amorphous Zr/Y-doped SiO2 (15 cation % Zr and 7 cation % Y) | ML-r²SCAN with HSE06's shift (remark: a learned potential made the glass; this method failed a lab check) | estimated Tauc optical gap: 6.04 eV
a-Zr19.9Al18.4O50.6N11.1 | ML-r²SCAN with HSE06's shift (remark: a learned potential made the glass; this method failed a lab check) | estimated Tauc optical gap: 4.03 eV
a-(Si0.74Zr0.15Ge0.11)O2 | ML-r²SCAN with HSE06's shift (remark: a learned potential made the glass; this method failed a lab check) | estimated Tauc optical gap: 6.12 eV
amorphous Hf60Ta32Zr8 oxide | ML-r²SCAN with HSE06's shift (remark: a learned potential made the glass; this method failed a lab check) | estimated Tauc optical gap: 4.91 eV
amorphous Ge27Sb12In22Se39 | ML-r²SCAN with HSE06's shift (remark: a learned potential made the glass; this method failed a lab check) | estimated Tauc optical gap: 0.42 eV
a-Al-Ca-Ta-O (cation ratio Al:Ca:Ta = 66:29:5) | ML-r²SCAN with HSE06's shift (remark: a learned potential made the glass; this method failed a lab check) | estimated Tauc optical gap: 5.58 eV
amorphous Ni46Zr36Ag9Y9 oxide | ML-r²SCAN with HSE06's shift (remark: a learned potential made the glass; this method failed a lab check) | estimated Tauc optical gap: 4.30 eV
amorphous gallium-germanium-selenium (14 at.% Ga, 24 at.% Ge and 62 at.% Se) | ML-r²SCAN with HSE06's shift (remark: a learned potential made the glass; this method failed a lab check) | estimated Tauc optical gap: 1.50 eV
amorphous arsenic-selenium (29 at.% As and 71 at.% Se) | ML-r²SCAN with HSE06's shift (remark: a learned potential made the glass; this method failed a lab check) | estimated Tauc optical gap: 1.55 eV
a-Hf-Si-Sc-La-O (cation ratio Hf:Si:Sc:La = 62:18:15:5) | ML-r²SCAN with HSE06's shift (remark: a learned potential made the glass; this method failed a lab check) | estimated Tauc optical gap: 5.68 eV
amorphous Si81Ti17Sr2 oxynitride with 63% N | ML-r²SCAN with HSE06's shift (remark: a learned potential made the glass; this method failed a lab check) | estimated Tauc optical gap: 3.43 eV
amorphous Zn84Si16 oxide | ML-r²SCAN with HSE06's shift (remark: a learned potential made the glass; this method failed a lab check) | estimated Tauc optical gap: 2.74 eV
a-(Nb0.7P0.3)2O5 | ML-r²SCAN with HSE06's shift (remark: a learned potential made the glass; this method failed a lab check) | estimated Tauc optical gap: 4.20 eV
a-(Si0.78Ge0.09Ti0.07Zr0.06)O2 | ML-r²SCAN with HSE06's shift (remark: a learned potential made the glass; this method failed a lab check) | estimated Tauc optical gap: 5.26 eV
a-Hf28.5Zr10O30.8N30.8 | ML-r²SCAN with HSE06's shift (remark: a learned potential made the glass; this method failed a lab check) | estimated Tauc optical gap: 3.11 eV
a-B-Zr-Al-O (cation ratio B:Zr:Al = 70:16:14) | ML-r²SCAN with HSE06's shift (remark: a learned potential made the glass; this method failed a lab check) | estimated Tauc optical gap: 5.94 eV
a-Mg-Si-K-O (cation ratio Mg:Si:K = 47:45:8) | ML-r²SCAN with HSE06's shift (remark: a learned potential made the glass; this method failed a lab check) | estimated Tauc optical gap: 5.70 eV
amorphous Te67Nb25Ge5Zr3 oxide | ML-r²SCAN with HSE06's shift (remark: a learned potential made the glass; this method failed a lab check) | estimated Tauc optical gap: 3.62 eV
a-Ta-Si-Ge-Ti-O (cation ratio Ta:Si:Ge:Ti = 35:23:23:19) | ML-r²SCAN with HSE06's shift (remark: a learned potential made the glass; this method failed a lab check) | estimated Tauc optical gap: 4.64 eV
amorphous Te69Nb22Bi9 oxide | ML-r²SCAN with HSE06's shift (remark: a learned potential made the glass; this method failed a lab check) | estimated Tauc optical gap: 3.58 eV
a-In-Si-W-O (cation ratio In:Si:W = 50:34:16) | ML-r²SCAN with HSE06's shift (remark: a learned potential made the glass; this method failed a lab check) | estimated Tauc optical gap: 4.02 eV
a-Si-B-P-Li-O (cation ratio Si:B:P:Li = 42:29:17:12) | ML-r²SCAN with HSE06's shift (remark: a learned potential made the glass; this method failed a lab check) | estimated Tauc optical gap: 7.69 eV
amorphous germanium-tellurium-selenium (33 at.% Ge, 52 at.% Te and 15 at.% Se) | ML-r²SCAN with HSE06's shift (remark: a learned potential made the glass; this method failed a lab check) | estimated Tauc optical gap: 0.63 eV
a-Al-Si-Mg-O (cation ratio Al:Si:Mg = 72:16:12) | ML-r²SCAN with HSE06's shift (remark: a learned potential made the glass; this method failed a lab check) | estimated Tauc optical gap: 5.59 eV
amorphous germanium-arsenic-tellurium (30 at.% Ge, 17 at.% As and 53 at.% Te) | ML-r²SCAN with HSE06's shift (remark: a learned potential made the glass; this method failed a lab check) | estimated Tauc optical gap: 0.54 eV
amorphous Si58Al32B10 oxide | ML-r²SCAN with HSE06's shift (remark: a learned potential made the glass; this method failed a lab check) | estimated Tauc optical gap: 6.73 eV
a-Ta-Hf-Ti-O (cation ratio Ta:Hf:Ti = 68:26:6) | ML-r²SCAN with HSE06's shift (remark: a learned potential made the glass; this method failed a lab check) | estimated Tauc optical gap: 4.61 eV
amorphous P54Ti46 oxide | ML-r²SCAN with HSE06's shift (remark: a learned potential made the glass; this method failed a lab check) | estimated Tauc optical gap: 4.21 eV
amorphous Ge7Te42Se51 | ML-r²SCAN with HSE06's shift (remark: a learned potential made the glass; this method failed a lab check) | estimated Tauc optical gap: 0.86 eV
a-(Al0.52Y0.41La0.07)2O3 | ML-r²SCAN with HSE06's shift (remark: a learned potential made the glass; this method failed a lab check) | estimated Tauc optical gap: 5.78 eV
a-Bi-Zr-Ti-O (cation ratio Bi:Zr:Ti = 60:31:9) | ML-r²SCAN with HSE06's shift (remark: a learned potential made the glass; this method failed a lab check) | estimated Tauc optical gap: 3.45 eV
a-Nb-Y-O (cation ratio Nb:Y = 59:41) | ML-r²SCAN with HSE06's shift (remark: a learned potential made the glass; this method failed a lab check) | estimated Tauc optical gap: 4.42 eV